Q: What does ML-DD-r²SCANH with spin-orbit coupling give for wurtzite LiCl?
A: The estimated VBM–CBM gap is 9.8 eV.

Q: What does ML-HSE06 give for VSc23W6La4 in P1?
A: The estimated VBM–CBM gap is 0.0 eV.

Task: estimate the ML-HSE06 result for MgNi6Sn6 in P6/mmm.
Answer: estimated VBM–CBM gap 0.0 eV

Q: What does ML-HSE06 give for MnFe3As2P6O24 in P1?
A: The estimated VBM–CBM gap is 2.6 eV.

Q: What does ML-HSE06 give for Ag7O2I2Cl in I4/mmm?
A: The estimated VBM–CBM gap is 1.1 eV.

Task: estimate the ML-HSE06 result for Sr3NiH14C3N8O2 in P21/c.
Answer: estimated VBM–CBM gap 3.9 eV

Task: estimate the ML-HSE06 result for Sc2YSr2O8 in C2/c.
Answer: estimated VBM–CBM gap 1.2 eV

Task: estimate the ML-HSE06 result for Hf2Ca3SO10 in Ccce.
Answer: estimated VBM–CBM gap 5.3 eV

Q: What does ML-G0W0 with spin-orbit coupling give for HfPb2O6 in P42/mnm?
A: The estimated VBM–CBM gap is 2.0 eV.

Q: What does ML-HSE06 give for CrCuCaS3 in P21/m?
A: The estimated VBM–CBM gap is 1.4 eV.

Q: What does ML-HSE06 give for RbAg5Te3 in P42/mnm?
A: The estimated VBM–CBM gap is 0.4 eV.

Q: What does ML-HSE06 give for Pr2Si2Se7 in P-1 (remark: 4f levels left out)?
A: The estimated VBM–CBM gap is 2.5 eV.

Task: estimate the ML-HSE06 result for C6H6AgNO2 in P3m1.
Answer: estimated VBM–CBM gap 3.9 eV

Q: What does ML-HSE06 give for FeH3TeSe3 in Pmc21?
A: The estimated VBM–CBM gap is 1.4 eV.

Task: estimate the ML-HSE06+D3 result for HfSb2 in R-3m.
Answer: estimated VBM–CBM gap 0.0 eV

Task: estimate the ML-HSE06 result for Fe3SbO6 in P-3.
Answer: estimated VBM–CBM gap 2.3 eV